Estimated by a model fitted to DFT

{"formula": "Al(111)/Nb2C(0001) interface", "xc": "estimated r²SCAN+rVV10", "remark": "this method has passed no lab check, and failed one on pairs that react", "work of separation [J/m²]": 3.9}
{"formula": "VN(100) [Fm-3m] on top of CoSn2(101) [I4/mcm]", "xc": "estimated r²SCAN+rVV10", "work of separation [J/m²]": 1}